formula, space group, case, method, result
BaPtAgSn2 (100), P4/nmm, -, ML-DFT (r2SCAN), WF 3.72 eV
Bi, R-3m, dilute Se solute, ML-r2SCAN+rVV10, ΔH_sol (elemental solute reference) -0.08 eV
Ta2NiSe6 (0001), P-3m1, -, ML-DFT (r2SCAN), surface energy 0.07 J m⁻²
double perovskite Ca3WO6(010) covered by tetragonal HfO2(100), -, -, ML-r2SCAN+rVV10 with HSE06 band edges, valence band offset ΔE_v (positive if lower in the substrate) 0.08 eV
Sc6Ir5Sn, Immm, -, ML-DFT (r2SCAN), estimated energy band gap 0.00 eV
BaSe3, Im-3, (100) surface, ML-DFT (r2SCAN), surface energy 0.30 J m⁻²
Tb5In3Ga2O15, C2/c, -, "ML-r2SCAN, quasi-harmonic to first order", r2SCAN-calculated average linear thermal expansivity at T = 300 K 7.5 ppm/K
ZnO(10-10)/TaIr interface, -, -, ML-DFT (r2SCAN), interfacial energy per unit area (γ_int) 0.97 J m⁻²
Mo11N16 (21-34), R-3m, -, an ML model of the study of adsorption in HSE06+D4 (starting from r2SCAN's structures), Cl adsorption energy (HSE06+D4) -1.87 eV
R-3c GaF3(01-12) on Fd-3m Ge(110), -, -, ML-r2SCAN+rVV10 with HSE06 band edges, valence band offset ΔE_v (positive if lower in the substrate) -6.47 eV
Tl(0001) on top of Bi2O3(010), -, -, ML-r2SCAN+rVV10 with HSE06 band edges, barrier height Φ_Bn 1.01 eV
YOF, R-3m, -, ML-hybrid DFT (HSE06), estimated energy band gap 6.69 eV